Calculated results with some random noise added

| compound | symmetry | case | theory | result |
|---|---|---|---|---|
| HfO2 | Pca21 | Ti substituting for Hf beside N substituting for O | approximate HSE06 | complex binding energy, N_O(+3) + Ti_Hf(0) → N_O–Ti_Hf(+3) 1.96 eV |
| alpha-Al2O3 | R-3c | C on the Al sublattice as a nearest neighbour of a single Ti atom replacing Al | approximate HSE06 | defect-pair binding energy for C_Al(+1) + Ti_Al(+1) → C_Al–Ti_Al(+2) 1.12 eV |